Surrogate-model predictions

crystal	symmetry	system	functional	remark	result
beta-silicon nitride	P6₃/m	defect pair of the vanadium interstitial and substitutional phosphorus on the silicon site	ML-HSE06 hybrid DFT	-	binding energy (positive if bound) for P_Si⁻ + vanadiumᵢ⁰ → (P_Si-vanadiumᵢ)⁻ 2.69 eV
alpha-quartz SiO2	P3221	Nb on the Si sublattice as a nearest neighbour of one C atom in place of a host Si atom	ML-estimated HSE06	shallow levels aren't counted	position of the +1/0 level above the VBM 4.23 eV
polar orthorhombic HfO2	Pca21	N_O substitutional defect in the first coordination shell of P at a site normally held by Hf	estimated HSE06	-	binding energy associated with N_O(-1) + P_Hf(-3) + 3 e⁻ → N_O–P_Hf(-7) 0.43 eV
3C-SiC	-	interstitial Co next to interstitial Cr	surrogate HSE06	-	complex binding energy for total charge +3 -0.51 eV
BeO	P63mc	Ge(i) [+2], wurtzite	surrogate HSE06	-	long-range migration barrier 1.39 eV
corundum (Al2O3)	-	Be on Al's site next to Ti on Al's site	ML-estimated HSE06	-	association energy for Be_Al(0) + Ti_Al(+1) → Be_Al–Ti_Al(+1) 0.29 eV
crystalline InGaZnO4, with Ga and Zn ordered in rows	-	Al on Ga's site next to Hf on In's site	surrogate HSE06	-	binding energy of the pair in charge state +1 0.06 eV
Ga2O3	C2/m	Nb_Ga + V_Ga complex carrying total charge -1, β-phase	ML-HSE06	-	diffusion barrier 2.76 eV
rutile SnO2	P42/mnm	Be on Sn's site next to Mg on Sn's site	ML-estimated HSE06	-	energy released by the reaction Be_Sn(0) + Mg_Sn(-1) → Be_Sn–Mg_Sn(-1) 1.36 eV
2H-AlN	-	first-neighbour pair formed by a single K atom replacing Al and an interstitial Mn atom	ML-estimated HSE06	shallow levels aren't counted	(+2/+1) level measured from the valence band maximum 1.15 eV
bixbyite In2O3	-	Cl on O's site next to Si on In's site	surrogate HSE06	-	binding energy (positive if they attract) (between neutral defects) -0.07 eV
anatase TiO2	-	complex of Ba substituting for Ti and a H_i interstitial	ML-HSE06	-	binding energy (positive if they attract) (Ba_Ti(-2) + H_i(+1) → Ba_Ti–H_i(-1)) 0.28 eV
zinc-blende InP	F-43m	In on P's site next to interstitial vanadium (V, which isn't a vacancy)	ML-DFT-HSE06	-	pairing energy (energy released on pairing) for Fermi energy at the conduction band edge 1.28 eV
baddeleyite (ZrO2)	-	vanadium interstitial adjacent to a substitutional W impurity at the Zr site	ML-estimated DFT-HSE06	-	complex binding energy (positive = bound) for (W(Zr)–vanadium(i))[0] formed from W(Zr)[0] + vanadium(i)[0] 0.72 eV
wurtzite GaN	-	nearest-neighbor pair of B substituting for Ga and Ag substituting for Ga	ML-estimated HSE06	-	binding energy, neutral complex from neutral partners 0.52 eV
SiGe, ordered as zinc blende (the real alloy is random)	-	B on Ge's site next to interstitial C	surrogate HSE06	-	binding energy associated with B_Ge(-1) + C_i(+1) → B_Ge–C_i(0) 1.36 eV